Formula & Space group & Case & Method & Remark & Result \\
\hline
Ti₅Ru₂O₁₂ (100) surface & C2/m & from the bulk band edges & ML-DFT (r2SCAN) & - & VBM depth below vacuum 4.62 eV \\
Bi–As–Se glass (45 at.% Bi, 45 at.% As and 10 at.% Se) & - & - & ML-r²SCAN+rVV10 & a learned potential made the glass & E 30.1 GPa \\
TiCr2BiSbO9 & P-1 & - & ML-r²SCAN+U & - & electron band mass 2.44 m_e \\
As & R3̄m & single vanadium impurity atom & ML-r²SCAN+rVV10 & - & heat of solution ΔH_sol from the pure element 0.39 eV \\